# A fitted model's guesses for possibly hypothetical materials (not simulated directly)

| formula | space group | system | theory | remark | result |
|---|---|---|---|---|---|
| hexagonal thallium(I) arsenate | P6_3 | - | ML-DD-r2SCANH with spin-orbit coupling | - | estimated band-gap energy 4.10 eV |
| triclinic PdNi3H6 | P1 | - | ML-r2SCAN meta-GGA | - | shear elastic modulus 37.1 GPa |
| tetragonal LaZnAsO | P4/nmm | - | ML-r2SCAN+rVV10 | - | formation energy per atom -2.12 eV/atom |
| orthorhombic Nb8Ge | Fmmm | (111) surface plane | ML-r2SCAN meta-GGA | - | surface energy 2.27 J/m² |
| Hf3Si2 on CdTe(110) | - | - | ML-r2SCAN meta-GGA | - | areal energy density of the interface 0.88 J/m² |
| ML GaTe/Cd(10-10) interface | - | - | ML-r2SCAN+rVV10 | - | unrelaxed work of adhesion 0.32 J/m² |
| amorphous Si68Y20Ge12 oxide | - | - | ML-r2SCAN+rVV10 | a learned potential made the glass | density (d) 3.06 g/cm³ |
| Zn4GaAl7 | P3m1 | (10-11) surface | ML-r2SCAN meta-GGA | - | workfunction 4.14 eV |